Properties predicted by machine learning for materials that may not exist.

With ML-r²SCAN with HSE06 band edges, we obtain for F on the S site in orthorhombic ordered La2Se0.5S2.5 (Immm, No. 71) (remark: further charges may be stable) a (0/+1) defect level above the top of the valence band of 1.52 eV.
Calculations on Br on the Se site in orthorhombic PtSnSe (Pca21, No. 29) with ML-r²SCAN with HSE06 band edges (remark: further charges may be stable) yield a (0/+1) defect level above the top of the valence band of 0.61 eV.